Estimated by a model fitted to DFT

* zinc-blende InP, Sb at a site normally held by In next to a single O atom replacing P: ML-estimated HSE06 binding energy (positive if they attract) (O_P(+1) + Sb_In(+2) → O_P–Sb_In(+3)) -0.75 eV